# ML estimates for materials that may not exist

Calculations on NaCaTiNbO6 in P4/nmm, #129 with ML-r2SCANh yield a static relative permittivity of 120.
With ML-DFT (r2SCAN), we obtain for Sc3Al10In3O24 in C2/m, #12 a static relative permittivity of 10.4.
With ML-DFT (r2SCAN), we obtain for CsRbCrO4 in P2_1/c, #14 a static relative permittivity of 6.9.
Calculations on RbYCl4 in I4_1/a, #88 with ML-r2SCAN and HSE06 yield a static relative permittivity of 7.2.
Calculations on Ca7La5Os4O24 in P1 with ML-DFT (r2SCAN) yield a static relative permittivity of 21.5.
With ML-DFT (r2SCAN), we obtain for Na2PbO3 in C2/c a static relative permittivity of 12.7.
With ML-DFT (r2SCAN), we obtain for CaWO4 (calcium tungsten oxide) in C2/m, #12 a static relative permittivity of 6.05.
Calculations on LuHfNbO6 in P2_1/c, #14 with ML-hybrid DFT (HSE06) yield a static relative permittivity of 21.2.
With ML-DFT (r2SCAN), we obtain for Ca6Mg2ZnW3N12 in P1 a static relative permittivity of 11.6.
With ML-DFT (r2SCAN), we obtain for B2S6O21 in Pccn, #56 a static relative permittivity of 4.67.
Calculations on Mg2MnF6 in P4_2/mnm, #136 with ML-r2SCAN+U, with HSE06's ε∞ yield a static relative permittivity of 5.68.
With ML-DFT (r2SCAN), we obtain for Ba9SrU3Bi2O22 in P1, #1 a static relative permittivity of 20.2.
Calculations on Li2AlNF2 in P4/nmm, #129 with ML-DFT (r2SCAN) yield a static relative permittivity of 13.4.
Calculations on Ca5CuO6 in C2/m, #12 with ML-r2SCAN and HSE06 yield a static relative permittivity of 20.3.
With ML-r2SCAN+U and HSE06, we obtain for NiCoP4O12 (nickel cobalt cyclotetraphosphate) in C2/c, #15 a static relative permittivity of 5.63.
With ML-r2SCAN and r2SCAN+rVV10, we obtain for SrMgZnP2 in Pm, #6 a static relative permittivity of 15.4.
With ML-r2SCAN+U, we obtain for Rb5LiNiSi2O8 in C2/c, #15 a static relative permittivity of 8.1.
Calculations on Y2Hf6SO12 in Cccm, #66 with ML-DFT (r2SCAN) yield a static relative permittivity of 19.7.
With ML-r2SCAN+U and HSE06, we obtain for KHFeSi4O10 in P-1, #2 a static relative permittivity of 5.68.
With ML-r2SCAN and r2SCAN+rVV10, we obtain for HgGaInTe3Se in P1, #1 a static relative permittivity of 13.8.
Calculations on Ba2VS4 in P21/m with ML-r2SCAN+U+rVV10 and HSE06 yield a static relative permittivity of 11.6.
Calculations on Na4Fe2O5 in P21/c with ML-r2SCAN+U and HSE06 yield a static relative permittivity of 8.3.
Calculations on CaMg2S3 in P-3m1, #164 with ML-DFT (r2SCAN) yield a static relative permittivity of 13.4.
Calculations on Ta3Ni5Sb5 in C2 with ML-r2SCANh yield a static relative permittivity of 21.9.